| formula | space group | functional | remark | ω_max(Γ) [cm^-1] |
|---|---|---|---|---|
| Cu5Ag3 | P4/mmm, no. 123 | ML-r2SCAN | without LO-TO splitting | 231 |
| Sr2CaSe3 | P-3m1, no. 164 | ML-r2SCAN+rVV10 | without LO-TO splitting | 230 |
| MgHF6 | P-1 | ML-r2SCAN+U | without LO-TO splitting | 2296 |
| GaIn3O6 | I222 | ML-HSE06 | without LO-TO splitting | 681 |
| Rb2HfCl6 | R-3, no. 148 | ML-r2SCAN+rVV10 | without LO-TO splitting | 320 |
| AgYTe2 | R3m, no. 160 | ML-r2SCAN+rVV10 | without LO-TO splitting | 179 |
| SrInVO5 | C2/c, no. 15 | ML-r2SCAN | without LO-TO splitting | 896 |
| KNaLiAs | P21/m, no. 11 | ML-r2SCAN | without LO-TO splitting | 391 |
| Tl2Se3 | Cmcm, no. 63 | ML-r2SCAN+rVV10 | without LO-TO splitting | 229 |
| CaLaAgTeSe2 | C2/c | ML-r2SCAN+rVV10 | without LO-TO splitting | 188 |
| Cu2SnSiSe4 | Pmn21, no. 31 | ML-r2SCAN | without LO-TO splitting | 408 |
| CaBe2Te3 | Cc, no. 9 | ML-r2SCAN | without LO-TO splitting | 481 |
| Ba5Zr3F22 | P21212 | ML-r2SCAN | without LO-TO splitting | 564 |
| Ni2FePaO6 | R3 | ML-r2SCAN+U | without LO-TO splitting | 693 |
| TlGeZrF7 | Cmcm | ML-r2SCAN+U | without LO-TO splitting | 599 |
| Cr7Ag2Bi7 | Im-3m, no. 229 | ML-r2SCAN | without LO-TO splitting | 207 |
| Si6O11 | P1, no. 1 | ML-r2SCAN+U | without LO-TO splitting | 1231 |
| Mn2MoSe6 | C2/c, no. 15 | ML-r2SCAN | without LO-TO splitting | 309 |
| Lu4As2O9 | P1, no. 1 | ML-r2SCANh | without LO-TO splitting | 794 |
| Ba2SiS4 | P21/c | ML-r2SCAN+rVV10 | without LO-TO splitting | 552 |
| Sr2NiMoO6 | P21/c, no. 14 | ML-r2SCAN+U | without LO-TO splitting | 815 |
| RhO(OH) | Pmn21, no. 31 | ML-r2SCANh | without LO-TO splitting | 2104 |
| Sn2Bi6P4O13 | C2/m, no. 12 | ML-r2SCAN | without LO-TO splitting | 1053 |
| RhScS | P213, no. 198 | ML-r2SCAN | without LO-TO splitting | 342 |